| Crystal | Space group | Theory | Unscreened plasma energy of free electrons [eV] |
|---|---|---|---|
| MoZr$_{2}$Ti$_{2}$B$_{6}$ | No. 65 | ML-DFT-r2SCAN | 3.37 |
| Sn$_{9}$Al$_{2}$Y$_{3}$ | No. 123 | ML-DFT-r2SCAN | 4.64 |
| TiRuAs$_{2}$ | No. 166 | ML-DFT-r2SCAN | 3.42 |
| Sc$_{3}$BaAg | No. 63 | ML-DFT-r2SCAN | 2.07 |
| Pd$_{4}$AgBa$_{13}$S$_{4}$ | No. 8 | ML-r2SCAN+rVV10 | 1.10 |
| GaPtBa$_{2}$ | No. 160 | ML-DFT-r2SCAN | 2.82 |
| In$_{4}$Ga$_{2}$Y$_{3}$ | No. 97 | ML-DFT-r2SCAN | 3.74 |
| Pu10Ga12BPd3 | Immm | ML-DFT-r2SCAN | 1.47 |
| IrPd$_{6}$La | No. 166 | ML-DFT-r2SCAN | 3.21 |
| Al$_{4}$Ru$_{2}$Th$_{3}$ | No. 174 | ML-DFT-r2SCAN | 2.51 |
| WSe | No. 8 | ML-DFT-r2SCAN | 1.35 |
| Pd$_{4}$MgCa$_{5}$ | No. 123 | ML-DFT-r2SCAN | 4.34 |
| Rh$_{2}$CaGeSi | No. 11 | ML-DFT-r2SCAN | 3.99 |
| LaAg12Al6 | R-3m | ML-DFT-r2SCAN | 4.19 |
| ordered SrCaSi$_{1.5}$Ge$_{1.5}$AgRh$_{4}$ | No. 115 | ML-DFT-r2SCAN | 3.35 |
| AuPd$_{4}$Y$_{2}$Sb$_{3}$ | No. 115 | ML-DFT-r2SCAN | 3.94 |